ML-DFT-r2SCAN predicts that Ba4LaYZn18 (space group Pca2_1, orthorhombic) has an average sound velocity of 2.11 km/s.
ML-r²SCAN shifted to the HSE06 gap predicts that CaTaVO6 (space group P3, trigonal) has a refractive index perpendicular to the c axis at 589 nm of 2.30.
ML-DFT-r2SCAN gives Na3BN2 (space group P2_1/c, monoclinic) a Debye temperature from the first moment of the phonon density of states of 742 K.
ML-DFT-r2SCAN gives Hf3NiFe4 (space group P4/mmm) a d ln M/d ln V of 2.28.